Estimated by a model fitted to DFT

surrogate r2SCAN+rVV10 gives V(110) (Im-3m)/AlAs(110) (F-43m) (remark: this method failed a lab check: work of separation) an interfacial work of separation of 3.04 J/m^2.
surrogate r2SCAN+rVV10 predicts that CdSe(0001)A (P63mc)/BaBr2(001) (Pnma) has an interfacial work of separation of 0.34 J/m^2.
surrogate r2SCAN+rVV10 gives TeO2(100) (P41212)/Ca2Ge(001) (Pnma) an interfacial work of separation of 2.6 J/m^2.
surrogate r2SCAN+rVV10 gives Pm-3m TmIn3(100) on Pnma BaI2(001) (remark: this method failed a lab check: work of separation) an interfacial work of separation of 0.62 J/m^2.
surrogate r2SCAN+rVV10 gives I4/mcm Ta2Ni(110) on I-42d AgInS2(110) (remark: this method failed a lab check: work of separation) an interfacial work of separation of 3.03 J/m^2.
surrogate r2SCAN+rVV10 predicts that I-43d Y2C3(110) on I-42d AgInS2(110) (remark: this method failed a lab check: work of separation) has an interfacial work of separation of 2.04 J/m^2.
surrogate r2SCAN+rVV10 predicts that P63/mmc Ti2AlC(0001) on Fd-3m Pd13Te3(111) has an interfacial work of separation of 4.35 J/m^2.
surrogate r2SCAN+rVV10 gives Ta(110) in contact with Mo-ended CuAl2-structured Mo2B(001) (remark: this method has passed no lab check, and failed one on pairs that react) an interfacial work of separation of 5.55 J/m^2.